## Mg(0001)/La2SiO5(−101) (X1 oxyorthosilicate structure) stack
ML-r²SCAN+rVV10 with HSE06 band edges results
electron barrier: 1.76 eV

## CoAl(110) on Al2SiO5(001) (andalusite structure)
ML-r²SCAN+rVV10 with HSE06 band edges results
electron barrier: 3.51 eV

## Cd(0001)/TiO2-terminated SrTiO3(001) (cubic perovskite structure) stack
ML-r²SCAN+rVV10 with HSE06 band edges results
electron barrier: 0.18 eV

## Mo(110)/BeO(10−10) (wurtzite structure) stack
ML-r²SCAN+rVV10 with HSE06 band edges results
electron barrier: 5.09 eV

## V(110)/BN(0001) (layered boron nitride structure) stack
ML-r²SCAN+rVV10 with HSE06 band edges results
electron barrier: 2.65 eV

## V(110) on KBr(001) (rock salt structure)
ML-r²SCAN+rVV10 with HSE06 band edges results
electron barrier: 1.10 eV

## Ga(010)/CdF2(111) (fluorite structure) stack
ML-r²SCAN+rVV10 with HSE06 band edges results
electron barrier: 0.26 eV

## Sb(0001)/B2O3(01−11) (trigonal boria structure) stack
ML-r²SCAN+rVV10 with HSE06 band edges results
electron barrier: 3.17 eV

## Bi(0001)/Bi2O3(−101) (bismite structure) stack
ML-r²SCAN+rVV10 with HSE06 band edges results
electron barrier: 1.67 eV

## Pt(001)/Al2SiO5(101) (andalusite structure) stack
ML-r²SCAN+rVV10 with HSE06 band edges results
electron barrier: 3.63 eV

## NiAl(110)/MoO3(100) (molybdite structure) stack
ML-r²SCAN+rVV10 with HSE06 band edges results
electron barrier: 0.31 eV

## Pb(111)/TiO2-terminated SrTiO3(001) (cubic perovskite structure) stack
ML-r²SCAN+rVV10 with HSE06 band edges results
electron barrier: 0.28 eV

## Mo(110)/CaCO3(10−14) (calcite structure) stack
ML-r²SCAN+rVV10 with HSE06 band edges results
electron barrier: 3.02 eV

## Ta(110)/SrMoO4(112) (scheelite structure) stack
ML-r²SCAN+rVV10 with HSE06 band edges results
electron barrier: 0.74 eV

## Zn(0001) on LaAlO3(10−14) (rhombohedral perovskite structure)
ML-r²SCAN+rVV10 with HSE06 band edges results
electron barrier: 1.28 eV

## Ni(111)/LiCl(001) (rock salt structure) stack
ML-r²SCAN+rVV10 with HSE06 band edges results
electron barrier: 3.82 eV